ML-r2SCAN+rVV10 with HSE06 band edges predicts that a TiSi(210) (Pnma) contact to Ag₂BaGeS₄(001) (I4̄2m) (remark: this method failed a lab check) has an n-type barrier height of 0.71 eV.
ML-r²SCAN gives the (415̄0) surface plane of K1 Nb3 O8 [No. 148] an ionization potential (IP) of 7.19 eV.